C7H11NO8Sr (P-1) / ML-r2SCAN+rVV10 / mean electron effective mass: 9 electron masses